formula & symmetry & method & density [g/cm^3] \\
\hline
monoclinic Cd24Ba7NiO32 & Cm, #8 & ML-r2SCAN & 6.54 \\